| compound | space group | method | remark | result |
|---|---|---|---|---|
| non-crystalline Ge–Se–S (25 at.% Ge, 35 at.% Se and 40 at.% S) | - | ML-r2SCAN with HSE06's shift | a learned potential made the glass; this method failed a lab check | predicted E$_{Tauc}$ 2.03 eV |
| K$_{3}$RuO$_{3}$ | P4$_{2}$/mnm, No. 136 | ML-r2SCAN | - | compression modulus 37.7 GPa |
| Nb$_{3}$Co$_{6}$Si$_{2}$ | Im$\bar{3}$m, No. 229 | ML-r2SCAN | - | compression modulus 222 GPa |
| non-crystalline Hf$_{0.68}$Si$_{0.14}$Ta$_{0.13}$Zr$_{0.05}$O$_{x}$ | - | ML-r2SCAN | a learned potential made the glass | low-frequency dielectric constant 16.4 |